Compound	Space group	Functional	Remark	Result
ScMg4In5	P-1	ML-r2SCAN meta-GGA	-	bulk modulus 50.8 GPa
Ca2BiVO6	P1	ML-r2SCAN meta-GGA	-	static dielectric constant 12.6
ScCu/Ge(110)	-	ML-r2SCAN with HSE06 band edges	this method failed a lab check	electron barrier 0.43 eV
AuRb4ICl2	#10	ML-HSE06 hybrid DFT	-	estimated band gap 4.02 eV